rhombohedral Ce2 Ni3 Pt1 Sn4(11-20) surface (R3m) by an ML model of the study of adsorption in HSE06 (starting from r2SCAN's structures) -> E_ads(H) from HSE06 -0.56 eV
rhombohedral Ga3 O6 Y1 (R-3), single Y ↔ Ga site swap, charge: 0 by ML-r²SCAN -> formation energy of a close antisite pair 1.37 eV
tetragonal Ir4 Ta3 Zn1 (P4/mmm) by ML-r²SCAN -> intraband plasma frequency 6.42 eV
orthorhombic B6 Co1 Nb1 Sc1 (Pbam) by ML-r²SCAN -> predicted energy gap 0.00 eV
orthorhombic As3 Ga1 In2 (Imm2) by ML-r²SCAN -> elastic shear modulus 34.0 GPa
monoclinic Mo1 O7 Sr1 W1 (P21/c), temperature: 300 by ML-r²SCAN -> mean κ_lat at 300 K with no phonon–isotope scattering (r2SCAN phonon BTE) 0.76 W/m·K
Mo host with H solute at T = 650 K by ML-r²SCAN -> free energy of solute segregation to grain boundaries -0.84 eV
tetragonal Fe1 La1 Mo1 O6 Sr1 (I-4) by ML-r2SCAN+U and HSE06 -> static dielectric constant ε_0 34.9